Machine-learning estimates, not calculations

When P-6m2 WC(10-11) on F-43m GaAs(110) is calculated with surrogate r2SCAN+rVV10 (remark: this method failed a lab check: work of separation), the work of separation is 2.26 J/m². We ran surrogate r2SCAN+rVV10 on P6/mmm LaGa₂ (0001)/P6₃/mmc PtSb (101̄0) and found that its work of separation is 2.33 J/m². When Cmcm ZrSi₂ (001)/P4/nmm LaSF (001) is calculated with surrogate r2SCAN+rVV10 (remark: this method failed a lab check: work of separation), the work of separation is 0.95 J/m². When Pnma Ni₃B (011)/Pbca HfO₂ (010) is calculated with surrogate r2SCAN+rVV10 (remark: this method failed a lab check: work of separation), the work of separation is 1.99 J/m².